{"formula": "Cu2MgSiTe4", "sg": "Pmn21", "xc": "ML-r2SCANh", "static permittivity": 9.6}
{"formula": "I41/amd Sn(101) on P63/m Ca5P3O12F(0001)", "xc": "ML-r2SCAN+rVV10 with HSE06 band edges", "remark": "this method failed a lab check", "electron barrier [eV]": 3.71}